Surrogate-model predictions

At the ML-r2SCAN level, diffusing Fe interstitials carrying total charge +1 in GeO2 (P3121) (α-quartz) shows a migration enthalpy of 0.21 eV.